Calculated results with some random noise added

compound	space group	system	theory	remark	result
hafnium zirconium oxide (HfZrO4)	Pc	N_O-F_O, an ordered alloy	approximate HSE	the host may rearrange around F_O–N_O(+6); F_O–N_O(+6) may not be converged	transition level (6+/4+) above Ev 0.97 eV
hafnium oxide (HfO2)	Pca2_1	V_Hf-F_O	approximate HSE	F_O–v_Hf(+1) can rearrange into a lower defect; the host may rearrange around F_O–v_Hf(+1); the host may rearrange around F_O–v_Hf(0); F_O–v_Hf can rearrange into a lower defect	donor level (1+/0) above Ev 1.19 eV
monoclinic ZrO2	P21/c	Ca on Zr's site next to Mg on Zr's site	approximate HSE	the host may rearrange around Ca_Zr–Mg_Zr(-2)	transition level (2-/4-) above Ev 1.97 eV
β-Si3N4	P6_3/m	V_N-Hf_Si	approximate HSE	-	transition level (3+/1+) above Ev 0.1 eV
hexagonal BN	-	B_N-Al_B	approximate HSE	-	donor level (1+/0) above Ev 1.92 eV
HfSiO4	I4_1/amd	Ti_Hf-La_Hf	approximate HSE	-	acceptor level (0/1-) above Ev 1.14 eV